crystal	symmetry	case	functional	remark	trap level E_t − E_v (+1/0) [eV]
monoclinic Ca5In6O14	P2_1/c	titanium-on-indium substitution (Ti(In))	ML-DD-RSH-CAM	further charges may be stable	4.28
rhombohedral CuScO2	R-3m	manganese-on-copper substitution (Mn(Cu))	ML-DD-RSH-CAM	further charges may be stable	2.77
cubic Na2S	Fm-3m	phosphorus-on-sulfur substitution (P(S))	ML-r2SCAN with HSE06 band edges	further charges may be stable	0.80
orthorhombic Sr2ZnO3	Pnma	nickel-on-strontium substitution (Ni(Sr))	ML-r2SCAN with HSE06 band edges	further charges may be stable	1.03